Approximate values from a learned model for known or invented materials (not simulated directly)

ML-r2SCAN meta-GGA run on YTaB4 (P6/mmm) finished: minimum unscreened plasma energy over polarizations = 4.08 eV
ML-r2SCAN meta-GGA run on Ni17Cd6Sn3 (P-3) finished: minimum unscreened plasma energy over polarizations = 2.96 eV